At the ML-r2SCAN level, the Y4GaS2 (023) surface (Cmcm) shows an electron work function of 3.09 eV.
According to ML-r²SCAN+rVV10, aluminum(111)/Ti3Se4(10-10) (remark: this method failed a lab check) has an ideal work of separation (W_sep) of 1.30 J m-2.
At the ML-r²SCAN+rVV10 level, C6H12Cl4Hg2O4 (Fddd) shows a hole effective mass m_h* of 3.8 mₑ.
At the ML-r2SCAN level, Mo3Ca on amorphous ZrO2 with 2 O/nm² between them (remark: a learned potential made the glass) shows a work of separation W_sep without relaxation of 3.28 J m-2.
At the ML-r²SCAN+rVV10 with HSE06 band edges level, hexagonal molybdenum disulfide (0001) on a cubic carbon(110) substrate shows a valence-band edge of MoS2 above that of C of 1.16 eV.
According to ML-r²SCAN+rVV10 with HSE06 band edges, lithium telluride (110) on a Ca4P2O(001) substrate has a valence-band edge of Li2Te above that of Ca4P2O of -0.43 eV.
At the ML-r2SCAN level, MoFe12 (I4/mmm) shows an ω_p of 3.47 eV.
According to ML-r²SCAN+rVV10, molybdenum phosphide (10-10)/Ba4Ta2O9(0001) (remark: this method failed a lab check) has an ideal work of separation (W_sep) of 0.38 J m-2.
According to ML-r²SCAN with HSE06 band edges, the point defect Mg_Al in ordered Al0.25Ga0.75N (Cm) (growth conditions giving the lowest defect formation energy) (remark: further charges may be stable) has a formation energy with the Fermi level at midgap of 0.78 eV.
At the ML-HSE06 level, CaBi4Fe4TiO15 (Cm) shows an estimated energy band gap of 3.41 eV.
According to ML-r2SCAN, the PdPbSi (100) surface (P213) has an electron work function of 4.23 eV.
According to ML-r²SCAN with HSE06 band edges, K on Ba's site in BaF2 (Fm-3m) (in the growth that favours it most) (remark: further charges may be stable) has a formation energy with the Fermi level at midgap of -1.50 eV.
At the ML-PBEsol level, the (10-14) surface of LaIrAg2 (R-3m) shows an E_surf of 1.01 J m-2.
At the ML-r2SCAN level, amorphous Al2O3–Y2O3–HfO2–Sc2O3 (25.2 mol% Al2O3, 25.2 mol% Y2O3, 42.5 mol% HfO2, 7.1 mol% Sc2O3) (remark: a learned potential made the glass) shows a total dielectric constant (electronic + ionic) of 16.0.
At the ML-r²SCAN, from the Fermi surface level, CuTeSe (P3m1) shows a directionally averaged Drude plasma energy of 6.87 eV.
According to ML-r2SCAN, NaGeSbO5 (R3) has an estimated energy band gap of 2.86 eV.